Surrogate-model predictions

ML-HSE06 gives a complex of Ta on the Zr sublattice and substitutional C on the Hf site at nearest-neighbour separation in Hf0.5Zr0.5O2 in hafnia's polar orthorhombic form, with Hf and Zr in alternate (001) planes (remark: shallow levels aren't counted) a transition level above valence band (-2/-3) of 4.75 eV.
surrogate HSE06 predicts that the Co interstitial adjacent to a vacant O site in rhombohedral LaAlO3 (remark: shallow levels aren't counted) has a location of ε(0/-1) above the valence band edge of 5.07 eV.